Surrogate-model predictions

Q: What does ML-r2SCAN+rVV10 give for a film of Re(0001) on LaInO₃(001) (remark: this method failed a lab check: a work of adhesion's change between two substrates)?
A: The ideal work of separation (W_sep) is 2.13 J/m2.

Q: What does ML-r2SCAN+rVV10 give for orthorhombic Cu₃Sn(100)/tetragonal MgF₂(110) (remark: this method failed a lab check: work of separation)?
A: The separation work is 0.39 J/m2.

Task: estimate the ML-r2SCAN+rVV10 result for Fm-3m Th(100) on Fm-3m LaS(100).
Answer: separation work 1.24 J/m2

Q: What does ML-r2SCAN+rVV10 give for cubic ZrRu(110)/orthorhombic Pt₂Ge₃(100)?
A: The separation work is 3.51 J/m2.